The following values are all machine-learning estimates of the named functional's results, rather than calculations or measurements. Some random noise has been added.

The predicted solute segregation energy (energy with the dopant at its preferred interface site less that with it in the semiconductor) for the Ag interstitial at the interface of Si(001) with an overlayer of Cd (remark: an idealized interface), using estimated r2SCAN, is -2.6 eV.
As for As on a host lattice site in the interfacial region of W/Si(001) (remark: an idealized interface), the segregation energy (energy change on moving the dopant from inside the semiconductor to its most stable interface site) with estimated r2SCAN comes out at -0.7 eV.
Note that the estimated r2SCAN bulk-to-interface transfer energy (dopant energy at the best interface site minus that in the semiconductor) for Se substituting for Si located at the Si(001)/Ti2Pd3 boundary (remark: an idealized interface) is -1.8 eV.
Question: For a single Te atom replacing Si placed at the YGe-on-Si(110) interface (remark: an idealized interface), what is the best-site segregation energy (interface minus semiconductor interior) in estimated r2SCAN? Answer: -2.01 eV.
The segregation energy (minimum dopant energy over interface sites minus its energy within the semiconductor) obtained with estimated r2SCAN for Nb at an interstitial site placed at the CuZn (relaxed from COD 9008814)-on-Si(111) interface (remark: an idealized interface) is about -1.10 eV.
The table lists the estimated r2SCAN segregation energy (minimum dopant energy over interface sites minus its energy within the semiconductor) for an extra H atom between lattice sites at the SiGe(001) face beneath a layer of FeB4 (remark: an idealized interface) as -0.9 eV.
For an extra B atom between lattice sites at the interface of amorphous Dy0.6Hf0.4O1.7 on SiGe3(001) (remark: an idealized interface; a learned potential made the glass), we find the estimated r2SCAN best-site segregation energy to be about -4.0 eV.
The value we adopt for the estimated r2SCAN segregation energy of the B_i defect located at the Si(001)/amorphous HfTiO4 boundary (remark: an idealized interface; a learned potential made the glass) is about -1.75 eV.
Within the estimated r2SCAN approximation, the interface segregation energy (lowest-energy interface site minus semiconductor bulk site) for the W interstitial at the interface that Ge(110) forms with ZrGe2 (C49) (remark: an idealized interface) takes the value -2.5 eV.
Next is one Pd atom in an interstitial position sitting between the Ni3Sb film and the Si(111) surface (remark: an idealized interface), where estimated r2SCAN puts the segregation energy per dopant atom at -1.7 eV.
Next is Ga occupying one Ge site at an interface site in the NiB/Ge(110) stack (remark: an idealized interface), where estimated r2SCAN puts the bulk-to-interface segregation energy at -0.5 eV.
Note on the Se-on-Si substitution sitting between the ZrGe2 film and the Si(001) surface (remark: an idealized interface): segregation energy (negative when the best interface site is more stable than a site inside the semiconductor) with estimated r2SCAN is about -2.2 eV.
According to estimated r2SCAN, the segregation energy (energy change on moving the dopant from inside the semiconductor to its most stable interface site) for Sn on Si(110) with an interstitial S atom at the interface (remark: an idealized interface) equals -2.46 eV.
Density functional theory with estimated r2SCAN puts the dopant segregation energy (positive if the dopant prefers the semiconductor interior to every interface site) for the W_i defect at the boundary between Ge(001) and a film of Hf2Ni (remark: an idealized interface) at -3.18 eV.
Next is Ga on a host lattice site placed at the NbCrN-on-Si(001) interface (remark: an idealized interface), where estimated r2SCAN puts the segregation energy (negative when the best interface site is more stable than a site inside the semiconductor) at -0.95 eV.
With the estimated r2SCAN functional, the bulk-to-interface transfer energy (dopant energy at the best interface site minus that in the semiconductor) for one Sc atom in an interstitial position at the junction of amorphous Y0.8Al0.2O1.5 and Si(001) (remark: an idealized interface; a learned potential made the glass) works out to -3.23 eV.
